## MgCoMn3O8 in C2/m, no. 12
ML-r2SCAN+U results
hole mass: 2.53 m₀

## Cs2P3 in Fddd, no. 70
ML-r2SCAN+rVV10 results
hole mass: 1.55 m₀

## Li2Se2O7 in Pnma, no. 62
ML-r²SCAN results
hole mass: 6.3 m₀

## K2SrTaTe4 in R32, no. 155
ML-r2SCAN+rVV10 results
hole mass: 3.8 m₀

## C4H6ClCuN10 in P2/c
ML-r2SCAN+rVV10, without spin-orbit coupling, averaged at 300 K, over all directions results
average hole effective mass: 7.8 m₀

## GeOF2 in Pnna, no. 52
ML-r2SCAN+rVV10 results
hole mass: 8.8 m₀

## Ba6La2Fe4O15 in Cc, no. 9
ML-r2SCAN+U results
hole mass: 17.5 m₀

## C4H12Cu3N20 in P-1, no. 2
ML-r2SCAN+rVV10 results
hole mass: 8.0 m₀